Approximate values: calculated results with some random noise added.

Within approximate r²SCAN, the upper limit on E$_{mig}$ for 3D diffusion for Au migration by the interstitial mechanism in Al2O3 (C2/m, θ-phase, charge +1) comes to about 3.45 eV.
For the electron Schottky barrier shift Δφ$_{Bn}$ of wide sample 1 of an amorphous Ti$_{0.50}$(Si,Ge)0.50 contact to Si$_{0.5}$Ge$_{0.5}$ with Se-for-Si substitution at film site 1 (coordination: 3 Ge, 1 Si), approximate HSE06 (VASP, unrelaxed) yields -0.19 eV.
Estimated impurity segregation energy (interface minus bulk Si$_{0.25}$Ge$_{0.75}$) for C in place of Ge or Si at the interface of Ge on Si0.25Ge0.75(001) (1.59×10¹⁴ per cm²) (remark: the alloy is an ordered stand-in) (approximate HSE06): 0.0 eV.
For the V$_{Ga}$–F$_{i}$ pair in hexagonal GaN (remark: v_Ga–F_i(-4) may not be converged; v_Ga–F_i can rearrange into a lower defect; F_i can rearrange into a lower defect), the E$_b$ (E$_F$ at the CBM, energy released on pairing) expected from approximate HSE06 is -0.1 eV.
